{"formula": "cubic GaAs(110)/trigonal HfS2(0001) interface", "xc": "ML-r2SCAN+rVV10 with HSE06 band edges", "valence offset (film less substrate) [eV]": 1.46}
{"formula": "cubic AgCl(100)/rhombohedral BaTiO3(11-20) interface", "xc": "ML-r2SCAN+rVV10 with HSE06 band edges", "valence offset (film less substrate) [eV]": 0.70}
{"formula": "rhombohedral Al2O3(01-12)/rhombohedral Al2O3(0001) interface", "xc": "ML-r2SCAN+rVV10 with HSE06 band edges", "valence offset (film less substrate) [eV]": 0.38}
{"formula": "tetragonal La2O2Te(102)/hexagonal Na3P(0001) interface", "xc": "ML-r2SCAN+rVV10 with HSE06 band edges", "valence offset (film less substrate) [eV]": -0.19}
{"formula": "cubic CdS(110)/cubic GaN(110) interface", "xc": "ML-r2SCAN+rVV10 with HSE06 band edges", "valence offset (film less substrate) [eV]": 0.12}
{"formula": "Pmn21 AgCd2GaS4(110) on R-3m BaNiF6(11-20)", "xc": "ML-r2SCAN+rVV10 with HSE06 band edges", "valence offset (film less substrate) [eV]": 3.16}
{"formula": "orthorhombic Cd2GeAs4(100)/monoclinic Ba2Bi2O5(100) interface", "xc": "ML-r2SCAN+rVV10 with HSE06 band edges", "valence offset (film less substrate) [eV]": 1.80}
{"formula": "rhombohedral AlF3(11-20)/cubic InSb(110) interface", "xc": "ML-r2SCAN+rVV10 with HSE06 band edges", "valence offset (film less substrate) [eV]": -7.25}
{"formula": "hexagonal InN(11-20)/tetragonal BaO2(001) interface", "xc": "ML-r2SCAN+rVV10 with HSE06 band edges", "valence offset (film less substrate) [eV]": 1.01}
{"formula": "I4/mmm Ca4Bi2O(001) on Fd-3m Si(111)", "xc": "ML-r2SCAN+rVV10 with HSE06 band edges", "valence offset (film less substrate) [eV]": 0.04}
{"formula": "wolframite InNbO4(010)/cubic Ge(111) interface, fit 2", "xc": "ML-r2SCAN+rVV10 with HSE06 band edges", "valence offset (film less substrate) [eV]": -3.59}
{"formula": "trigonal La2O3(0001)/delafossite CuCrO2(01-12) interface", "xc": "ML-r2SCAN+rVV10 with HSE06 band edges", "valence offset (film less substrate) [eV]": -1.51}
{"formula": "monoclinic Ba2Bi2O5(100)/trigonal Pr2O2S(0001) interface, fit 2", "xc": "ML-r2SCAN+rVV10 with HSE06 band edges", "remark": "4f levels left out", "valence offset (film less substrate) [eV]": -0.03}
{"formula": "γ-Li3PO4(110)/hexagonal AlN(11-20) interface", "xc": "ML-r2SCAN+rVV10 with HSE06 band edges", "valence offset (film less substrate) [eV]": -2.04}
{"formula": "zinc-blende ZnTe(110)/tetragonal ZrO2(101) interface", "xc": "ML-r2SCAN+rVV10 with HSE06 band edges", "valence offset (film less substrate) [eV]": 3.27}
{"formula": "rhombohedral NaYS2(10-14)/zircon-type NbBO4(110) interface", "xc": "ML-r2SCAN+rVV10 with HSE06 band edges", "valence offset (film less substrate) [eV]": 2.84}
{"formula": "rock-salt NaI(100)/tetragonal Sr2ZnN2(001) interface, fit 2", "xc": "ML-r2SCAN+rVV10 with HSE06 band edges", "valence offset (film less substrate) [eV]": -2.56}
{"formula": "cubic Xe(100)/tetragonal KGa3(112) interface", "xc": "ML-r2SCAN+rVV10 with HSE06 band edges", "valence offset (film less substrate) [eV]": -4.75}
{"formula": "rock-salt MgO(100)/orthorhombic Ag2SeO4(001) interface", "xc": "ML-r2SCAN+rVV10 with HSE06 band edges", "valence offset (film less substrate) [eV]": 0.24}
{"formula": "trigonal ZrS2(0001)/tetragonal BaTiO3(110) interface", "xc": "ML-r2SCAN+rVV10 with HSE06 band edges", "valence offset (film less substrate) [eV]": 0.25}
{"formula": "rhombohedral Sr2NBr(0001)/hexagonal InGaO3(0001) interface", "xc": "ML-r2SCAN+rVV10 with HSE06 band edges", "valence offset (film less substrate) [eV]": 2.16}
{"formula": "tetragonal ZrO2(100)/rhombohedral FeBO3(0001) interface", "xc": "ML-r2SCAN+rVV10 with HSE06 band edges", "valence offset (film less substrate) [eV]": 1.08}
{"formula": "orthorhombic MoO3(100)/hexagonal InGaO3(10-12) interface", "xc": "ML-r2SCAN+rVV10 with HSE06 band edges", "valence offset (film less substrate) [eV]": -1.12}
{"formula": "cubic LiBr(100)/rhombohedral Al2O3(11-23) interface, fit 2", "xc": "ML-r2SCAN+rVV10 with HSE06 band edges", "valence offset (film less substrate) [eV]": 1.21}
{"formula": "orthorhombic Ag2SeO4(011)/SrMg2P2(0001) [P-3m1] interface", "xc": "ML-r2SCAN+rVV10 with HSE06 band edges", "valence offset (film less substrate) [eV]": -1.62}
{"formula": "P3121 AlPO4(10-10) on F-43m BN(100), fit 2", "xc": "ML-r2SCAN+rVV10 with HSE06 band edges", "valence offset (film less substrate) [eV]": -3.77}
{"formula": "P4/nmm LaOBr(001) on Fm-3m CaF2(111)", "xc": "ML-r2SCAN+rVV10 with HSE06 band edges", "valence offset (film less substrate) [eV]": 1.94}
{"formula": "tetragonal TmOI(001)/PbFCl-type BaHBr(001) interface", "xc": "ML-r2SCAN+rVV10 with HSE06 band edges", "remark": "4f levels left out", "valence offset (film less substrate) [eV]": -0.43}
{"formula": "α-B6O(10-11)/cubic NaF(100) interface, fit 2", "xc": "ML-r2SCAN+rVV10 with HSE06 band edges", "valence offset (film less substrate) [eV]": 2.98}
{"formula": "orthorhombic YBO3(100)/cubic KHgF3(100) interface", "xc": "ML-r2SCAN+rVV10 with HSE06 band edges", "valence offset (film less substrate) [eV]": -0.08}
{"formula": "orthorhombic Cd2GeAs4(100)/rhombohedral SnSb2Te4(0001) interface", "xc": "ML-r2SCAN+rVV10 with HSE06 band edges", "valence offset (film less substrate) [eV]": 0.02}
{"formula": "rhombohedral RbNdS2(0001)/tetragonal PbTiO3(100) interface", "xc": "ML-r2SCAN+rVV10 with HSE06 band edges", "remark": "4f levels left out", "valence offset (film less substrate) [eV]": 2.07}